Estimates, from a fitted model

For each compound: ML-estimated modulus of compression [GPa]; ML-estimated Debye θ [K]; ML-estimated volume per atom [Å³]
Bi1.995Ba0.005Se3: 40 181 28.5
AlKTe2 (I4/mcm): 20 176 32.2
TiNi0.009C0.891: 240 920 10.71
BaCe0.89Y0.11O2.925: 110 369 16.91
Mn0.0704Co6.32Al0.8W0.8096: 200 452 11.58
K2Ti: 8 139 48.4
Re2As: 270 383 14.84
Tl3Hf: 67 146 23.7